Estimated by a model fitted to DFT

At the ML-r2SCAN meta-GGA level, phosphorus hopping between interstitial positions in monoclinic HfO2 (q=+3) shows a migration barrier of 2.75 eV.
According to estimated HSE06 hybrid DFT, the B_C–Cl_C pair in 3C-SiC (remark: shallow levels aren't counted) has a (+/2+) double donor level below the conduction band of 0.45 eV.